| compound | functional | remark | electron barrier [eV] |
|---|---|---|---|
| amorphous Ga0.9Hf0.1O1.13N0.28 on SiGe3 | ML-r2SCAN with hybrid band edges | a learned potential made the glass; this method failed a lab check | 0.18 |
| amorphous Tm2O3 on monolayer MoTe2 | ML-r2SCAN with hybrid band edges | a learned potential made the glass; this method failed a lab check; 4f levels left out | 2.65 |